Estimated by a model fitted to DFT

formula; theory; remark; result
tetragonal NbP(103)/CsCl-type VTc(100); ML-predicted r²SCAN+rVV10; -; work of interfacial separation 4.18 J m⁻²
orthorhombic Ag3Sn(100)/trigonal MgO2H2(0001); ML-predicted r²SCAN+rVV10; this method failed a lab check: work of separation; work of interfacial separation 0.37 J m⁻²
tetragonal NbPd3(001)/cubic Pd13Te3(100); ML-predicted r²SCAN+rVV10; -; work of interfacial separation 4.29 J m⁻²
cubic LaRh2(100)/kesterite-type Cu2ZnGeTe4(001); ML-predicted r²SCAN+rVV10; this method failed a lab check: work of separation; work of interfacial separation 2.44 J m⁻²
tetragonal CoPt(001)/orthorhombic PdGe(111); ML-predicted r²SCAN+rVV10; -; work of interfacial separation 3.86 J m⁻²
Fm-3m Co2MnGa(100) on Pm-3m SrTiO3(110); ML-predicted r²SCAN+rVV10; this method failed a lab check: work of separation; work of interfacial separation 1.79 J m⁻²
Mn5Si3-type Ti5Si3(0001)/cubic SrF2(111); ML-predicted r²SCAN+rVV10; this method failed a lab check: work of separation; work of interfacial separation 1.34 J m⁻²
C49 ZrSi2(001)/t-HfO2(100); ML-predicted r²SCAN+rVV10; this method failed a lab check: work of separation; work of interfacial separation 1.31 J m⁻²
tetragonal NbO2(100)/rhombohedral CuInO2(01-12); ML-predicted r²SCAN+rVV10; -; work of interfacial separation 1.1 J m⁻²
cubic CoSi2(111)/tetragonal ZnF2(100); ML-predicted r²SCAN+rVV10; this method failed a lab check: work of separation; work of interfacial separation 0.57 J m⁻²
orthorhombic NbB(001)/cubic AuZn(110); ML-predicted r²SCAN+rVV10; -; work of interfacial separation 3.31 J m⁻²
cubic SrHg(100)/tetragonal MnIr(101); ML-predicted r²SCAN+rVV10; -; work of interfacial separation 2.27 J m⁻²
body-centered cubic Li(100)/cubic HfO2(110); ML-predicted r²SCAN+rVV10; this method failed a lab check: work of separation; work of interfacial separation 1.62 J m⁻²
trigonal SiO2(10-11)/cubic Mg2Sn(110); ML-predicted r²SCAN+rVV10; -; work of interfacial separation 2.3 J m⁻²
cubic LaPd3(100)/rock-salt NiO(100); ML-predicted r²SCAN+rVV10; this method failed a lab check: work of separation; work of interfacial separation 1.69 J m⁻²
cubic CoSi(110)/cubic HfN(100); ML-predicted r²SCAN+rVV10; -; work of interfacial separation 2.35 J m⁻²
orthorhombic CaBr2(100)/ferroelectric orthorhombic HfO2(100); ML-predicted r²SCAN+rVV10; -; work of interfacial separation 0.78 J m⁻²
orthorhombic Ru5Si3(010)/half-Heusler YNiSb(110); ML-predicted r²SCAN+rVV10; this method failed a lab check: work of separation; work of interfacial separation 2.89 J m⁻²
monoclinic Ta2Te3(20-1)/cubic ThO2(111); ML-predicted r²SCAN+rVV10; this method failed a lab check: work of separation; work of interfacial separation 0.45 J m⁻²
B2 NdHg(111)/trigonal SiO2(10-10); ML-predicted r²SCAN+rVV10; this method failed a lab check: work of separation; work of interfacial separation 2.86 J m⁻²
defect chalcopyrite ZnAl2Te4(100)/rhombohedral CuAlO2(01-12); ML-predicted r²SCAN+rVV10; -; work of interfacial separation 0.25 J m⁻²
hexagonal LaGa2(0001)/rhombohedral Y2C(0001); ML-predicted r²SCAN+rVV10; -; work of interfacial separation 2.8 J m⁻²
face-centered cubic Pd(111)/rhombohedral Sr2NI(10-14); ML-predicted r²SCAN+rVV10; this method failed a lab check: work of separation; work of interfacial separation 1.49 J m⁻²
tetragonal BaWO4(101)/hexagonal BaNiO3(10-10); ML-predicted r²SCAN+rVV10; -; work of interfacial separation 0.65 J m⁻²
Ir(001)/B2O3(01−11); ML-predicted r²SCAN+rVV10; this method failed a lab check: a work of adhesion's change between two substrates; work of separation (WoS) 0.48 J m⁻²
P-1 Mg2V2O7(001) on C2/c PrNbO4(22-1); ML-predicted r²SCAN+rVV10; -; work of interfacial separation 1.4 J m⁻²
Ca(001)/TaSi2(10−11); ML-predicted r²SCAN+rVV10; this method has passed no lab check, and failed one on pairs that react; work of separation (WoS) 2.05 J m⁻²
I-42d CuInS2(101) on I-42d ZnSnP2(101); ML-predicted r²SCAN+rVV10; -; work of interfacial separation 1.21 J m⁻²
cubic LaZn(110)/cubic FeCo(110); ML-predicted r²SCAN+rVV10; -; work of interfacial separation 3.11 J m⁻²
trigonal PtSe2(0001)/rhombohedral NiS(11-20); ML-predicted r²SCAN+rVV10; -; work of interfacial separation 0.4 J m⁻²
CaCu5-type ThIr5(10-10)/orthorhombic Fe3C(010); ML-predicted r²SCAN+rVV10; -; work of interfacial separation 5.4 J m⁻²
cubic Laves phase LuIr2(110)/orthorhombic BaZnF4(010); ML-predicted r²SCAN+rVV10; this method failed a lab check: work of separation; work of interfacial separation 1.15 J m⁻²